The numbers that follow are not calculations or measurements: all are machine-learned estimates of what the specified method would give. Some random noise has been added.

The trap binding energy (last interstitial only, all species neutral, positive if trapped) for the complex formed when Zr at an interstitial site joins a vacancy decorated with one As on adjacent substitutional sites in germanium, according to surrogate HSE06, is about 2.70 eV.
Based on surrogate HSE06, the pair dissociation energy (energy needed to split the neutral pair into isolated neutral defects) for the 1NN complex of substitutional Re on the Ge site with one Hf atom in place of a host Si atom in SiGe, ordered as zinc blende (the real alloy is random) is estimated at 1.6 eV.
With the surrogate HSE06 functional, the pair binding energy for a single W atom replacing Ge and substitutional Na on the Si site in adjacent positions in the SiGe, ordered as zinc blende (the real alloy is random) lattice (remark: all defects neutral) works out to 1.6 eV.
In the surrogate HSE06 description of the Nb interstitial paired with Nb on the Si sublattice at nearest-neighbour distance in Si, the defect binding energy (pair and separate parts all uncharged, positive means bound) is 1.5 eV.
Within the surrogate HSE06 approximation, the binding energy (neutral pair relative to its separate neutral parts, positive if bound) for the nearest-neighbour pair of the Cl-on-Ge substitution and an extra F atom between lattice sites in Ge takes the value 1.44 eV.
Modelling a dopant-vacancy complex of composition S2V in Ge after capturing a single Li interstitial with surrogate HSE06, one finds that the interstitial detachment energy (cost of moving the added interstitial far from the cluster, all species neutral) is 2.6 eV.
At the surrogate HSE06 level, the trapping energy (energy released when the neutral cluster binds one more neutral interstitial) for a vacant site bordered by four Sb in substitutional positions in Si (Fd-3m) with one Cr atom in an interstitial position attached is 1.40 eV.
Note on an extra Fe atom between lattice sites attached to the Se4V complex in Si (remark: all defects neutral): interstitial trapping energy with surrogate HSE06 is about 1.0 eV.
Based on surrogate HSE06, the trapping energy (energy released when the neutral cluster binds one more neutral interstitial) for an interstitial Fe atom held at the Sb4V cluster in Si (Fd-3m) is estimated at 1.03 eV.
Turning to a cluster of one P substituted next to a vacancy in Si (Fd-3m) after capturing the Ti interstitial (remark: all defects neutral), the surrogate HSE06 stepwise interstitial binding energy amounts to 3.3 eV.
Estimated pair binding energy (neutral charge states, negative if unbound) for SiGe, ordered as zinc blende (the real alloy is random) with one B atom in place of a host Ge atom sitting right next to Sb on the Ge sublattice (surrogate HSE06): 0.95 eV.
The table lists the surrogate HSE06 neutral-state binding energy for a complex of the Pt_i defect and a single Hf atom replacing Si at nearest-neighbour separation in silicon as 2.4 eV.
In the case of the dopant-decorated vacancy In3V in Si after capturing Zn at an interstitial site, the incremental binding energy (separate cluster and interstitial minus the combined complex, all neutral) from surrogate HSE06 is about 2.5 eV.
